Learned estimates of DFT results for known or invented materials

KTaO₃/BaSnO₃ on a (001) La₀.₅Y₀.₅Sc₀.₅Lu₀.₅O₃ substrate was studied in an ML model of a dielectric-dependent hybrid with spin–orbit coupling (remark: this method failed a lab check), where its VBM of the first layer relative to the second layer equals 0.4 eV.
Within an ML model of a dielectric-dependent hybrid with spin–orbit coupling, β-AlGaO₃/β-(AlₓGa₁₋ₓ)₂O₃ (x = 0.75) on a (2̄01) β-In₀.₂₅Ga₁.₇₅O₃ substrate (remark: this method failed a lab check) is found to have a VBM of the first layer relative to the second layer of 0.2 eV.
Within an ML model of a dielectric-dependent hybrid with spin–orbit coupling, β-Al₁.₂₅In₀.₂₅Ga₀.₅O₃/β-Al₁.₅In₀.₂₅Ga₀.₂₅O₃ on a (010) β-Al₀.₂₅Ga₁.₇₅O₃ substrate (remark: this method failed a lab check) is found to have a VBM of the first layer relative to the second layer of 0.1 eV.
β-(AlₓIn₁₋ₓ)₂O₃ (x = 0.75)/β-(AlₓGa₁₋ₓ)₂O₃ (x = 0.75) on a (2̄01) β-Ga₂O₃ substrate was studied in an ML model of a dielectric-dependent hybrid with spin–orbit coupling (remark: this method failed a lab check), where its VBM of the first layer relative to the second layer equals 0.3 eV.
β-Al₀.₅In₀.₂₅Ga₁.₂₅O₃/β-(AlₓIn₁₋ₓ)₂O₃ (x = 0.75) on a (001) β-Al₀.₇₅Ga₁.₂₅O₃ substrate was studied in an ML model of a dielectric-dependent hybrid with spin–orbit coupling (remark: this method failed a lab check), where its VBM of the first layer relative to the second layer equals 0.3 eV.
β-(AlₓGa₁₋ₓ)₂O₃ (x = 0.375)/β-Al₁.₂₅In₀.₅Ga₀.₂₅O₃ on a (2̄01) β-Al₀.₇₅In₀.₂₅GaO₃ substrate was studied in an ML model of a dielectric-dependent hybrid with spin–orbit coupling (remark: this method failed a lab check), where its VBM of the first layer relative to the second layer equals -0.2 eV.
Ba₀.₅Pb₀.₅Zr₀.₅Hf₀.₅O₃/BaₓPb₁₋ₓSnO₃ (x = 0.5) on a (001) Ba₀.₅Pb₀.₅SnO₃ substrate was studied in an ML model of a dielectric-dependent hybrid with spin–orbit coupling (remark: this method failed a lab check), where its VBM of the first layer relative to the second layer equals 0.6 eV.
β-(AlₓGa₁₋ₓ)₂O₃ (x = 0.25)/β-AlInₓGa₁₋ₓO₃ (x = 0.5) on a (2̄01) β-Ga₂O₃ substrate was studied in an ML model of a dielectric-dependent hybrid with spin–orbit coupling (remark: this method failed a lab check), where its VBM of the first layer relative to the second layer equals -0.3 eV.
Within an ML model of a dielectric-dependent hybrid with spin–orbit coupling, CaₓPb₁₋ₓHfO₃ (x = 0.5)/BiInO₃ on a (001) YScO₃ substrate (remark: this method failed a lab check) is found to have a VBM of the first layer relative to the second layer of 0.2 eV.
Within an ML model of a dielectric-dependent hybrid with spin–orbit coupling, PbZrO₃/KTaO₃ on a (001) BiGa₀.₇₅Sc₀.₂₅O₃ substrate (remark: this method failed a lab check) is found to have a VBM of the first layer relative to the second layer of 1.2 eV.
Within an ML model of a dielectric-dependent hybrid with spin–orbit coupling, PbSnO3/CaSnO3 on PrScO3(001) (remark: this method failed a lab check) is found to have a VBM of the first layer relative to the second layer of 1.2 eV.
Within an ML model of a dielectric-dependent hybrid with spin–orbit coupling, AgTaₓNb₁₋ₓO₃ (x = 0.75)/NaSbO₃ on a (001) SrTiO₃ substrate (remark: this method failed a lab check) is found to have a VBM of the first layer relative to the second layer of 1.5 eV.
BiAl0.75Sc0.25O3/PbTiO3 on SrHf0.75Ti0.25O3(001) was studied in an ML model of a dielectric-dependent hybrid with spin–orbit coupling (remark: this method failed a lab check), where its VBM of the first layer relative to the second layer equals -0.5 eV.
SrTiO3/LaAl0.25Sc0.75O3 on LaAl0.25Sc0.75O3(001) was studied in an ML model of a dielectric-dependent hybrid with spin–orbit coupling (remark: this method failed a lab check), where its VBM of the first layer relative to the second layer equals 0.4 eV.
Within an ML model of a dielectric-dependent hybrid with spin–orbit coupling, NaSbO₃/PbZrO₃ on a (001) SrHfO₃ substrate (remark: this method failed a lab check) is found to have a VBM of the first layer relative to the second layer of -1.2 eV.
Within an ML model of a dielectric-dependent hybrid with spin–orbit coupling, KₓAg₁₋ₓNbO₃ (x = 0.5)/PbTiO₃ on a (001) Ba₀.₅Sr₀.₅TiO₃ substrate (remark: this method failed a lab check) is found to have a VBM of the first layer relative to the second layer of -0.7 eV.